Surrogate-model predictions

Calculations on vanadium migration by the interstitial mechanism in HfO2 (P21/c) (monoclinic, charge +2) with surrogate HSE06 hybrid DFT yield a migration barrier of 2.91 eV.
Calculations on the nearest-neighbour configuration of the Fe interstitial and a single N atom replacing O in monoclinic Ga2O3 with ML-HSE06 (remark: shallow levels aren't counted) yield a thermodynamic +3/+2 level above the valence band of 1.05 eV.
Calculations on the Ge_Ga-Si_Ga pair in CuAu-I ordered InGaAs2 (P-4m2) (an ordered alloy) with surrogate HSE06 yield a neutral-state association energy of -0.28 eV.
Calculations on a complex of K at an interstitial site and the N-on-O substitution at nearest-neighbour separation in monoclinic ZrO2 (P21/c) with surrogate HSE06 yield a pair binding energy at total charge +6 of -0.34 eV.
With ML-estimated HSE06, we obtain for Se at an As site paired with substitutional Zr on the Ga sublattice in zinc-blende GaAs (remark: shallow levels aren't counted) a +2/0 level relative to the VBM of 1.1 eV.
With ML-predicted HSE06, we obtain for Na on Hf's site next to interstitial O in Hf0.5Zr0.5O2 in hafnia's polar orthorhombic form, with Hf and Zr in alternate (001) planes a binding energy, neutral complex from neutral partners of 1.69 eV.
With surrogate HSE06, we obtain for the O vacancy beside Li replacing a La atom in hexagonal La2O3 (remark: shallow levels aren't counted) a (0/-1) level measured from the valence band maximum of 4.22 eV.
With ML-predicted HSE06, we obtain for Ca at a site normally held by Al next to the Zr_Al substitutional defect in zinc-blende AlAs a binding energy (positive if they attract) (Ca_Al(0) + Zr_Al(+1) → Ca_Al–Zr_Al(+1)) of 0.19 eV.
Calculations on C interstitial, q = +4 in GeO2 (P3121) (α-quartz) with ML-predicted r2SCAN yield a rate-limiting migration barrier of 1.42 eV.
With estimated HSE06, we obtain for the nearest-neighbour pair of Be at a site normally held by Cd and substitutional Fe on the Cd site in zinc-blende CdTe a complex binding energy, Be_Cd(0) + Fe_Cd(0) → Be_Cd–Fe_Cd(0) of 0.06 eV.
With ML-predicted r2SCAN, we obtain for the 0 state of Cr_int in BN (P63/mmc) (hexagonal) a migration energy of 0.25 eV.
Calculations on the -2 state of As_C + V_C complex in diamond with estimated HSE06 yield a migration barrier of 7.83 eV.